Machine-learning estimates, not calculations

AgAlSe2(101) (I-42d) on top of InGaO3(11-20) (P63/mmc) by surrogate r2SCAN+rVV10 => work of separation 1.48 J/m²
Sr2TiO4(001)/Mo(110) interface by surrogate r2SCAN+rVV10 (remark: this method failed a lab check: a work of adhesion's change between two substrates) => work of separation 1.32 J/m²
Ba2ZrS4(001) (I4/mmm) on top of Bi12GeO20(100) (I23) by surrogate r2SCAN+rVV10 => work of separation 0.7 J/m²
BaPd(010) (Cmcm) on top of Cd(10-11) (P63/mmc) by surrogate r2SCAN+rVV10 => work of separation 1.36 J/m²
HfTe5(021) (Cmcm) on top of AlB2(0001) (P6/mmm) by surrogate r2SCAN+rVV10 => work of separation 1.04 J/m²
CdSe(110) (F-43m) on top of Ba3SiO5(112) (I4/mcm) by surrogate r2SCAN+rVV10 => work of separation 0.68 J/m²
Na(110) (Im-3m) on top of Sb2Te3(0001) (R-3m) by surrogate r2SCAN+rVV10 (remark: this method failed a lab check: work of separation) => work of separation 0.83 J/m²
tetragonal zirconia-structured HfO2(001)/Be(0001) interface by surrogate r2SCAN+rVV10 (remark: this method failed a lab check: a work of adhesion's change between two substrates) => work of separation 0.86 J/m²